Output of a DFT surrogate (not simulated directly).

ML-r²SCAN run on Li₇Al₁₂Si₂Ni₁₀Pd₆ (#119) finished: B/G = 2.21